A fitted model's guesses:

With ML-r²SCAN, we obtain for YMo2F6 (P4/mbm) (at 300 K) a c-axis phonon thermal conductivity k$_{ph}$ of 4.2 W/m-K. Calculations on Hf$_2$Zr$_3$Mn$_{10}$O$_{20}$ (hafnium zirconium manganese oxide) (C2/m) (T/K = 300) with ML-r²SCAN+U yield a c-axis phonon thermal conductivity k$_{ph}$ of 4.5 W/m-K. Calculations on CdPoTe3 (P21/m) (at 300 K) with ML-r²SCAN+rVV10 yield a c-axis phonon thermal conductivity k$_{ph}$ of 0.53 W/m-K. With ML-r²SCAN+U, we obtain for TlAlCr$_2$O$_6$ (thallium aluminum chromium oxide) (R3) (T/K = 300) a c-axis phonon thermal conductivity k$_{ph}$ of 11.2 W/m-K. With ML-r²SCAN+U, we obtain for Ca3Mg2Fe(SiO3)6 (P-1) (at 300 K) a c-axis phonon thermal conductivity k$_{ph}$ of 4.5 W/m-K. Calculations on Ca$_4$Se$_3$S (R-3m) (T/K = 300) with ML-r²SCAN+rVV10 yield a c-axis phonon thermal conductivity k$_{ph}$ of 9.2 W/m-K. With ML-r²SCAN, we obtain for MgSiAs$_2$ (R3m) (T/K = 300) a c-axis phonon thermal conductivity k$_{ph}$ of 13.5 W/m-K. With ML-r²SCAN+rVV10, we obtain for Sr$_{18}$Pt$_3$PbSe$_{16}$ (strontium platinum lead selenide) (P2) (T/K = 300) a c-axis phonon thermal conductivity k$_{ph}$ of 1.91 W/m-K. With ML-r²SCAN+rVV10, we obtain for MgCd$_3$CoSe$_5$ (magnesium cadmium cobalt selenide) (Pmn2$_1$) (T/K = 300) a c-axis phonon thermal conductivity k$_{ph}$ of 4.9 W/m-K. Calculations on Mg$_2$PbF$_6$ (magnesium lead fluoride) (I2$_1$2$_1$2$_1$) (T/K = 300) with ML-r²SCAN+U yield a c-axis phonon thermal conductivity k$_{ph}$ of 1.71 W/m-K. With ML-r²SCAN+U, we obtain for Ba$_2$MgIn$_2$O$_6$ (barium magnesium indium oxide) (I4/mmm) (T/K = 300) a c-axis phonon thermal conductivity k$_{ph}$ of 2.01 W/m-K. With ML-r²SCAN, we obtain for MgTiO$_3$ (magnesium titanium oxide) (R-3) (T/K = 300) a c-axis phonon thermal conductivity k$_{ph}$ of 11.1 W/m-K. Calculations on Lu$_3$Tl$_3$Sb$_4$Se$_{12}$ (P1) (T/K = 300) with ML-r²SCAN+rVV10 yield a c-axis phonon thermal conductivity k$_{ph}$ of 0.39 W/m-K. Calculations on Ba$_3$SrSi$_2$ (barium strontium silicide) (Ibam) (T/K = 300) with ML-r²SCAN yield a c-axis phonon thermal conductivity k$_{ph}$ of 0.95 W/m-K. Calculations on Fr$_2$Be$_3$S$_4$ (francium beryllium sulfide) (Ibam) (T/K = 300) with ML-r²SCAN+rVV10 yield a c-axis phonon thermal conductivity k$_{ph}$ of 1.61 W/m-K. With ML-r²SCAN, we obtain for Mg$_2$CuNiSb$_2$As$_2$O$_{14}$ (C2) (T/K = 300) a c-axis phonon thermal conductivity k$_{ph}$ of 6.1 W/m-K. Calculations on BaGa$_2$SiS$_6$ (P1) (T/K = 300) with ML-r²SCAN yield a c-axis phonon thermal conductivity k$_{ph}$ of 1.20 W/m-K. With ML-r²SCAN, we obtain for CaP$_2$O$_4$ (I4$_1$/a) (T/K = 300) a c-axis phonon thermal conductivity k$_{ph}$ of 3.7 W/m-K. With ML-r²SCAN, we obtain for Ba$_2$CaB$_6$O$_{12}$ (P321) (T/K = 300) a c-axis phonon thermal conductivity k$_{ph}$ of 1.61 W/m-K. Calculations on SrAlCoCu2F12 (Cc) (at 300 K) with ML-r²SCAN yield a c-axis phonon thermal conductivity k$_{ph}$ of 1.26 W/m-K. Calculations on MnScO(PO$_4$) (P2$_1$/c) (T/K = 300) with ML-r²SCAN+U yield a c-axis phonon thermal conductivity k$_{ph}$ of 3.6 W/m-K. Calculations on MgPtTeO$_6$ (P6$_3$22) (T/K = 300) with ML-r²SCAN yield a c-axis phonon thermal conductivity k$_{ph}$ of 7.4 W/m-K. Calculations on Cs$_4$In$_3$Ga$_2$Ni$_6$F$_{30}$ (P1) (T/K = 300) with ML-r²SCAN+U yield a c-axis phonon thermal conductivity k$_{ph}$ of 0.93 W/m-K. With ML-r²SCAN, we obtain for BeMnSe$_2$ (beryllium manganese selenide) (P3m1) (T/K = 300) a c-axis phonon thermal conductivity k$_{ph}$ of 16.9 W/m-K.